Surrogate-model predictions

According to surrogate r²SCAN+rVV10, a Li(111)/Os(0001) stack has a work of separation (WoS) of 2.72 J m-2.

At the surrogate r²SCAN+rVV10 level, a Sb(01-15)/Nb2O5(001) stack (remark: this method failed a lab check: work of separation) shows a work of separation (WoS) of 0.31 J m-2.

According to surrogate r²SCAN+rVV10, Fm-3m NdSe(100) on Pm-3m YMg(100) has a work of separation (WoS) of 1.28 J m-2.

According to surrogate r²SCAN+rVV10, a CoSi(100)/W5Si3(100) stack has a work of separation (WoS) of 2.93 J m-2.

According to surrogate r²SCAN+rVV10, a MoSi2(001)/HfSi(210) stack has a work of separation (WoS) of 2.7 J m-2.

At the surrogate r²SCAN+rVV10 level, a HfTe2(0001)/Y2C(0001) stack shows a work of separation (WoS) of 1.68 J m-2.

At the surrogate r²SCAN+rVV10 level, Fm-3m NiSi2(110) on Fm-3m Au(111) shows a work of separation (WoS) of 2.22 J m-2.

According to surrogate r²SCAN+rVV10, a MnAs(10-10)/YGa2(10-11) stack has a work of separation (WoS) of 1.62 J m-2.

According to surrogate r²SCAN+rVV10, a Th(100)/SiTe2(10-10) stack has a work of separation (WoS) of 2.73 J m-2.

According to surrogate r²SCAN+rVV10, a NiSb2(101)/Ta5B6(010) stack has a work of separation (WoS) of 2.81 J m-2.

According to surrogate r²SCAN+rVV10, a NbTe4(110)/Na4OI2(001) stack (remark: this method failed a lab check: work of separation) has a work of separation (WoS) of 0.17 J m-2.

According to surrogate r²SCAN+rVV10, a Cr5B3(001)/TbZn(100) stack has a work of separation (WoS) of 4.28 J m-2.

At the surrogate r²SCAN+rVV10 level, I4/mcm TiSb2(110) on Fm-3m CaSe(100) (remark: this method failed a lab check: work of separation) shows a work of separation (WoS) of 0.45 J m-2.

At the surrogate r²SCAN+rVV10 level, P63/mmc Tb(0001) on P21/c Co2Al9(001) shows a work of separation (WoS) of 3.15 J m-2.

According to surrogate r²SCAN+rVV10, a LaZn(110)/TiRe(100) stack has a work of separation (WoS) of 3.85 J m-2.

At the surrogate r²SCAN+rVV10 level, a LaZn(111)/BaAl2O4(0001) stack (remark: this method failed a lab check: work of separation) shows a work of separation (WoS) of 2.37 J m-2.

According to surrogate r²SCAN+rVV10, a TiAlN2(001) [rock salt (100)]/Sr2Nb5O9(001) stack has a work of separation (WoS) of 3.07 J m-2.

At the surrogate r²SCAN+rVV10 level, a Pd3B(001)/Ge2ON2(110) stack (remark: this method failed a lab check: work of separation) shows a work of separation (WoS) of 2.04 J m-2.

At the surrogate r²SCAN+rVV10 level, a Ca2SnO4(010)/Ba3V2O8(0001) stack shows a work of separation (WoS) of 0.9 J m-2.

According to surrogate r²SCAN+rVV10, Pm-3m Cu3Au(100) on Fm-3m Cs2TeBr6(100) (remark: this method failed a lab check: work of separation) has a work of separation (WoS) of 0.39 J m-2.

According to surrogate r²SCAN+rVV10, P21/m NbSe3(10-1) on I41md TaAs(103) has a work of separation (WoS) of 0.51 J m-2.

At the surrogate r²SCAN+rVV10 level, a Ni3Sn4(001)/CaAg(111) stack shows a work of separation (WoS) of 1.81 J m-2.

At the surrogate r²SCAN+rVV10 level, a ZrGe(010)/Cs2PbCl6(110) stack (remark: this method failed a lab check: work of separation) shows a work of separation (WoS) of 1.74 J m-2.

According to surrogate r²SCAN+rVV10, a PtCoO2(01-12)/Ag2GeS3(110) stack (remark: this method failed a lab check: work of separation) has a work of separation (WoS) of 1.23 J m-2.

According to surrogate r²SCAN+rVV10, a TiN(001)/BaSO4(100) stack (remark: this method failed a lab check: a work of adhesion's change between two substrates) has an interfacial cleavage energy of 0.85 J m-2.

At the surrogate r²SCAN+rVV10 level, a Sn(101)/FePt(100) stack shows a work of separation (WoS) of 3.38 J m-2.

At the surrogate r²SCAN+rVV10 level, a Ti2O(0001)/ZrCoBi(100) stack (remark: this method failed a lab check: work of separation) shows a work of separation (WoS) of 3.31 J m-2.

According to surrogate r²SCAN+rVV10, a TiSe(10-10)/TbMg(100) stack has a work of separation (WoS) of 2.07 J m-2.

At the surrogate r²SCAN+rVV10 level, a Hf3AlN(001)/Ti(10-11) stack shows a work of separation (WoS) of 4 J m-2.

At the surrogate r²SCAN+rVV10 level, a BaSrTi2O6(110) [perovskite (100)]/CaTiO3(010) stack shows a work of separation (WoS) of 2.89 J m-2.

At the surrogate r²SCAN+rVV10 level, a NbAu2(11-20)/SiC2N4(110) stack (remark: this method failed a lab check: work of separation) shows a work of separation (WoS) of 0.81 J m-2.

According to surrogate r²SCAN+rVV10, a Mo3Al2C(100)/CaO(100) stack (remark: this method failed a lab check: work of separation) has a work of separation (WoS) of 1.69 J m-2.